NaRuPdSn$_{2}$ (space group No. 129) | ML-DFT-r2SCAN | unscreened plasma energy (minimum over polarisation directions): 2.9 eV